Every entry in this file is a machine-learned estimate of what the listed functional would return, not a calculated or measured result. Some random noise has been added.

With the surrogate HSE06 functional, the binding energy (drop in energy from two distant neutral defects to one neutral pair) for the first-neighbour pair formed by the Se_O substitutional defect and an interstitial Cu atom in α-quartz SiO2 works out to 0.2 eV.
The surrogate HSE06 number for the neutral complex binding energy of Se on the S sublattice immediately neighbouring Mo occupying one W site in WS2 (P63/mmc) is -0.2 eV.
Our surrogate HSE06 estimate of the complex binding energy (sum of the two neutral formation energies minus that of the neutral pair) for a defect pair in crystalline InGaZnO4, with Ga and Zn ordered in rows with the In vacancy next to an interstitial Co atom is 7.4 eV.
In the surrogate HSE06 description of the nearest-neighbour pair of the Cd-on-Zr substitution and substitutional P on the Si site in ZrSiO4, the neutral-state binding energy is about 5.4 eV.
In this work, the pair binding energy (energy of the isolated neutral defects minus that of the neutral pair) for the nearest-neighbour configuration of a single F atom replacing O and an extra Zr atom between lattice sites in Al2O3 (R-3c) at the surrogate HSE06 level is -1.2 eV.
Modelling the V_In defect and the Pt_In substitutional defect in adjacent positions in the InP lattice with surrogate HSE06, one finds that the association energy (energy released on pairing, with all species neutral) is -0.07 eV.
